Estimates for ideal, clean interfaces

1. trigonal HfS₂(0001) with a tetragonal CuAu(101) overlayer: estimated r2SCAN+rVV10 (remark: this method failed a lab check: work of separation) W_sep 0.66 J/m²
2. hexagonal AcCl₃(101̄0) with a hexagonal MgTe(101̄0) overlayer: estimated r2SCAN+rVV10 W_sep 0.33 J/m²
3. hexagonal LaCu₂(0001) with a cubic TiW(100) [bcc (100)] overlayer: estimated r2SCAN+rVV10 W_sep 3.69 J/m²
4. chalcopyrite CaGeN₂(001) with an orthorhombic InS(100) overlayer: estimated r2SCAN+rVV10 W_sep 1.04 J/m²
5. hexagonal WSe₂(0001) with a cubic ScPt(110) overlayer: estimated r2SCAN+rVV10 (remark: this method failed a lab check: work of separation) W_sep 0.76 J/m²
6. interface between Bi(0001) and Li₂O(110): estimated r2SCAN+rVV10 (remark: this method failed a lab check: a work of adhesion's change between two substrates) W_sep 0.3 J/m²
7. cubic PbTiO₃(100) with an orthorhombic Ru₄Si₃(001) overlayer: estimated r2SCAN+rVV10 (remark: this method failed a lab check: work of separation) W_sep 1.76 J/m²
8. Fm-3m YP(100) on I-42d MgSiAs2(110): estimated r2SCAN+rVV10 (remark: this method failed a lab check: work of separation) W_sep 0.93 J/m²
9. cubic V₃Ge(100) with a face-centered cubic Rh(100) overlayer: estimated r2SCAN+rVV10 W_sep 5.58 J/m²
10. P-6m2 MoC(11-20) on Pm-3m TbZn(110): estimated r2SCAN+rVV10 W_sep 3.53 J/m²
11. Pnma NiSi(001) on P63/mmc PdTe(10-11): estimated r2SCAN+rVV10 W_sep 2.06 J/m²
12. cubic InP(111)B with a cubic Li₂Se(111) overlayer: estimated r2SCAN+rVV10 W_sep 0.7 J/m²